Estimates from a network trained on simulations for known or invented materials (not calculations):

Within ML-r²SCAN+rVV10, Zn14H18Cl2N6O6Pd (space group P-1, no. 2) is found to have an electron effective mass of 0.80 electron masses.
ReSi23O48 (space group P1, no. 1) was studied in ML-DFT-r2SCAN, where its electron effective mass equals 36 electron masses.
Within ML-r²SCAN+rVV10, C11H6Cl2FP (space group P-1, no. 2) is found to have an electron effective mass of 4.8 electron masses.
Ge2Si (space group P4_32_12, no. 96) was studied in ML-DFT-r2SCAN, where its electron effective mass equals 0.34 electron masses.
Within ML-r²SCAN+rVV10, C10H18N2O6 (space group I4_1, no. 80) is found to have an electron effective mass of 5.3 electron masses.
Within ML-DFT-r2SCAN, SrAcSbO5 (space group P3_121, no. 152) is found to have an electron effective mass of 0.44 electron masses.
CuAu2O4 (space group P2_1/c, no. 14) was studied in ML-r²SCAN+U, where its electron effective mass equals 2.49 electron masses.
K2Pb3F8 (space group C2/m, no. 12) was studied in ML-r²SCAN+rVV10, where its electron effective mass equals 0.86 electron masses.
Within ML-r²SCAN+rVV10, Rb3NaNp2Te6 (space group C2/m, no. 12) is found to have an electron effective mass of 11.6 electron masses.
Na5CrBr8 (space group Cmmm) was studied in ML-r²SCAN+U+rVV10, where its electron effective mass equals 10.9 electron masses.
PaNbSiO6 (space group P-31c, no. 163) was studied in ML-r²SCAN+U, where its electron effective mass equals 4.5 electron masses.
Within ML-r²SCAN+U, Na9Co2O7 (space group Pcca, no. 54) is found to have an electron effective mass of 18.3 electron masses.
K3HgNi2F9 (space group P-1) was studied in ML-r²SCAN+U, where its electron effective mass equals 0.76 electron masses.
(NO)(CO2)(BF4) (space group P2_1/m, no. 11) was studied in ML-r²SCAN+rVV10, where its electron effective mass equals 19.7 electron masses.
Be4Al7CrO16 (space group Pm, no. 6) was studied in ML-r²SCAN+U, where its electron effective mass equals 16.5 electron masses.
Na3Fe3TiO8 (space group P2/m) was studied in ML-r²SCAN+U, where its electron effective mass equals 3.1 electron masses.
Within ML-DFT-r2SCAN, As3Al5O12 (space group Pmn21) is found to have an electron effective mass of 1.64 electron masses.
Y2Sc4S9 (space group P-3c1, no. 165) was studied in ML-DFT-r2SCAN, where its electron effective mass equals 1.83 electron masses.
Sr4CdO5 (space group I4/m, no. 87) was studied in ML-DFT-r2SCAN, where its electron effective mass equals 0.38 electron masses.
Within ML-r²SCAN+U, HfTa2MnCr2O11 (space group Amm2) is found to have an electron effective mass of 2.42 electron masses.
Within ML-r²SCAN+U, BaPbCr2O5 (space group C2/c, no. 15) is found to have an electron effective mass of 2.09 electron masses.
Within ML-r²SCAN+rVV10, Ag3InGa2Se6 (space group I-4) is found to have an electron effective mass of 0.098 electron masses.
Within ML-DFT-r2SCAN, K2CaPuO4 (space group P2/m, no. 10) is found to have an electron effective mass of 8.9 electron masses.
C16H17NO5S (space group P-1, no. 2) was studied in ML-r²SCAN+rVV10, where its electron effective mass equals 9.0 electron masses.